# Learned estimates of DFT results for real and hypothetical materials

Compound, Space group, Method, Result
TiZr₇Bi₁₆O₄₀, #8, ML-r2SCAN and PBEsol+U, electronic permittivity 6.16
Lu2IF5, Fdd2, ML-r2SCAN, electronic permittivity by r2SCAN 2.88
C₉H₁₀O₂, #4, ML-r2SCAN, electronic permittivity by r2SCAN 2.75
CrVKO₆, #9, ML-r2SCAN, electronic permittivity by r2SCAN 4.09
Tm₂Ge₂O₇, #12, ML-HSE06, electronic permittivity 3.16
Al₂Zn₃Ge₃P₈, #81, ML-r2SCAN, electronic permittivity by r2SCAN 9.7
CuBiO₃, #62, ML-HSE06, electronic permittivity 6.70
Ta₂Gd₂SrO₉, #59, ML-HSE06, electronic permittivity 4.14
ordered Hg₀.₅Cd₀.₅Te, #156, ML-HSE06, electronic permittivity 9.1
Zn₂₁Al₂Mg₇Te₈S₂₃, #15, ML-r2SCAN and r2SCAN+rVV10, electronic permittivity 5.53
SrPdGd₂O₆, #12, ML-r2SCAN+U and HSE06, electronic permittivity 4.83
Ba₂HCl₂F, #129, ML-r2SCAN0, electronic permittivity 2.88